Machine-learning estimates, not calculations

Calculations on a R$\bar{3}$m Bi$_2$Te$_2$S (0001)/I4/mcm BaTe$_2$ (100) junction with ML-estimated r²SCAN+rVV10 yield a W$_{sep}$ of 0.37 J m-2.

Calculations on a P6/mmm NbB$_2$ (10$\bar{1}$1)/Pnma LaInO$_3$ (001) junction with ML-estimated r²SCAN+rVV10 (remark: this method failed a lab check: work of separation) yield a W$_{sep}$ of 2.06 J m-2.

With ML-estimated r²SCAN+rVV10, we obtain for a Fm$\bar{3}$m Ag (110)/R$\bar{3}$m KSmS$_2$ (0001) junction (remark: this method failed a lab check: work of separation) a W$_{sep}$ of 0.28 J m-2.

With ML-estimated r²SCAN+rVV10, we obtain for an I4$_1$/a CaZnF$_4$ (001)/F$\bar{4}$3m GaP (100) junction a W$_{sep}$ of 1.04 J m-2.

With ML-estimated r²SCAN+rVV10, we obtain for a Fm$\bar{3}$m Al (100)/I4/mcm Mo$_5$Ge$_3$ (110) junction a W$_{sep}$ of 3.23 J m-2.

Calculations on a Fm$\bar{3}$m Al (100)/Pm$\bar{3}$m NdHg (111) junction with ML-estimated r²SCAN+rVV10 yield a W$_{sep}$ of 2.03 J m-2.

Calculations on Fd-3m YNi2(110) on Fm-3m ZrB12(110) with ML-estimated r²SCAN+rVV10 yield a W$_{sep}$ of 4.55 J m-2.

With ML-estimated r²SCAN+rVV10, we obtain for a Fm$\bar{3}$m Rb$_2$Te (110)/R$\bar{3}$m NaHoS$_2$ (10$\bar{1}$4) junction a W$_{sep}$ of 0.32 J m-2.

Calculations on Im-3m Ta(110) on Pnma BiF3(101) with ML-estimated r²SCAN+rVV10 (remark: this method failed a lab check: work of separation) yield a W$_{sep}$ of 2.41 J m-2.

With ML-estimated r²SCAN+rVV10, we obtain for a P6/mmm CoSn (0001)/R$\bar{3}$m Bi$_3$Se$_4$ (0001) junction a W$_{sep}$ of 1.58 J m-2.

With ML-estimated r²SCAN+rVV10, we obtain for a Pnma Cr$_3$C$_2$ (001)/Pbcn W$_2$C (010) junction a W$_{sep}$ of 5.38 J m-2.

With ML-estimated r²SCAN+rVV10, we obtain for an Im$\bar{3}$m W (110)/R$\bar{3}$m RbLaSe$_2$ (0001) junction (remark: this method failed a lab check: work of separation) a W$_{sep}$ of 0.27 J m-2.

With ML-estimated r²SCAN+rVV10, we obtain for a Pnnm Bi$_2$O$_2$S (110)/P4mm PbTiO$_3$ (100) junction a W$_{sep}$ of 1 J m-2.

Calculations on Imm2 Cu2SnTe3(010) on R-3m Bi2Se3(0001) with ML-estimated r²SCAN+rVV10 (remark: this method failed a lab check: work of separation) yield a W$_{sep}$ of 0.21 J m-2.

Calculations on an Immm Ti$_3$B$_4$ (001)/I$\bar{4}$2d AgInS$_2$ (101) junction with ML-estimated r²SCAN+rVV10 (remark: this method failed a lab check: work of separation) yield a W$_{sep}$ of 2.23 J m-2.

With ML-estimated r²SCAN+rVV10, we obtain for a R$\bar{3}$m RbSmS$_2$ (10$\bar{1}$4)/Fd$\bar{3}$m ZnGa$_2$O$_4$ (110) junction a W$_{sep}$ of 0.95 J m-2.